Predictions of a model fitted to DFT for materials that may not exist (not simulated directly).

Q: What does ML-HSE06 with spin–orbit coupling give for the In0.125Al0.1875Ga0.6875N–In0.0625Al0.0625Ga0.875N heterointerface grown on ZnO(0001) (remark: this method failed a lab check)?
A: The VBO (In0.125Al0.1875Ga0.6875N − In0.0625Al0.0625Ga0.875N) is 0.0 eV.

Task: estimate the ML-HSE06 with spin–orbit coupling result for the AlAsSb (68.75% Sb)–AlGaSb (50% Al) heterointerface grown on InP(001) (remark: this method failed a lab check).
Answer: VBO (AlAs0.3125Sb0.6875 − Al0.5Ga0.5Sb) -0.5 eV

Q: What does ML-HSE06 with spin–orbit coupling give for the ZnCdS (12.5% Zn)–InGaSb (6.25% In) heterointerface grown on InAs(001) (remark: this method failed a lab check)?
A: The VBO (Zn0.125Cd0.875S − In0.0625Ga0.9375Sb) is -1.8 eV.

Q: What does ML-HSE06 with spin–orbit coupling give for the GaAsSb (31.25% Sb)–InGaP (62.5% In) heterointerface grown on InP(001) (remark: this method failed a lab check)?
A: The VBO (GaAs0.6875Sb0.3125 − In0.625Ga0.375P) is 0.6 eV.

Task: estimate the ML-HSE06 with spin–orbit coupling result for Hg0.3125Cd0.6875Se/Al0.375Ga0.625Sb on In0.6875Al0.3125P(110) (remark: this method failed a lab check).
Answer: VBO (Hg0.3125Cd0.6875Se − Al0.375Ga0.625Sb) -1.2 eV

Task: estimate the ML-HSE06 with spin–orbit coupling result for the Al0.625Ga0.375As0.6875P0.3125–In0.3125Al0.0625Ga0.625As heterointerface grown on Al0.8125Ga0.1875As(110) (remark: this method failed a lab check).
Answer: VBO (Al0.625Ga0.375As0.6875P0.3125 − In0.3125Al0.0625Ga0.625As) -0.6 eV

Q: What does ML-HSE06 with spin–orbit coupling give for the InAlP (93.75% In)–ZnSeTe (68.75% Te) heterointerface grown on InP(110) (remark: this method failed a lab check)?
A: The VBO (In0.9375Al0.0625P − ZnSe0.3125Te0.6875) is -0.3 eV.

Task: estimate the ML-HSE06 with spin–orbit coupling result for the In0.1875Al0.75Ga0.0625As0.1875P0.8125–GaAsP (43.75% P) heterointerface grown on GaAs(001) (remark: this method failed a lab check).
Answer: VBO (In0.1875Al0.75Ga0.0625As0.1875P0.8125 − GaAs0.5625P0.4375) -0.6 eV

Task: estimate the ML-HSE06 with spin–orbit coupling result for the GaAsSb (12.5% Sb)–AlGaAs (93.75% Al) heterointerface grown on MgS(001) (remark: this method failed a lab check).
Answer: VBO (GaAs0.875Sb0.125 − Al0.9375Ga0.0625As) 0.8 eV

Q: What does ML-HSE06 with spin–orbit coupling give for Si0.1875Ge0.8125/Si0.4375Ge0.5625 on Si0.25Ge0.75(001) (remark: this method failed a lab check)?
A: The VBO (Si0.1875Ge0.8125 − Si0.4375Ge0.5625) is 0.2 eV.

Task: estimate the ML-HSE06 with spin–orbit coupling result for the InP–GaPSb (68.75% Sb) heterointerface grown on In0.75Al0.25As(001) (remark: this method failed a lab check).
Answer: VBO (InP − GaP0.3125Sb0.6875) -0.8 eV

Q: What does ML-HSE06 with spin–orbit coupling give for the CdSTe (75% Te)–MgS0.25Se0.4375Te0.3125 heterointerface grown on MgS(001) (remark: this method failed a lab check)?
A: The VBO (CdS0.25Te0.75 − MgS0.25Se0.4375Te0.3125) is 1.0 eV.

Q: What does ML-HSE06 with spin–orbit coupling give for the InAlAs (12.5% In)–In0.3125Al0.6875As0.25P0.75 heterointerface grown on GaAs(001) (remark: this method failed a lab check)?
A: The VBO (In0.125Al0.875As − In0.3125Al0.6875As0.25P0.75) is 0.3 eV.

Q: What does ML-HSE06 with spin–orbit coupling give for the InAlAs (50% In)–In0.8125Al0.1875As0.8125Sb0.1875 heterointerface grown on GaAs(110) (remark: this method failed a lab check)?
A: The VBO (In0.5Al0.5As − In0.8125Al0.1875As0.8125Sb0.1875) is -0.6 eV.

Q: What does ML-HSE06 with spin–orbit coupling give for Si0.09375Ge0.90625/In0.75Al0.25P on InP(110) (remark: this method failed a lab check)?
A: The VBO (Si0.09375Ge0.90625 − In0.75Al0.25P) is 1.1 eV.

Task: estimate the ML-HSE06 with spin–orbit coupling result for the GaAsP (12.5% P)–Al0.25Ga0.75As0.875P0.125 heterointerface grown on GaAs(001) (remark: this method failed a lab check).
Answer: VBO (GaAs0.875P0.125 − Al0.25Ga0.75As0.875P0.125) 0.1 eV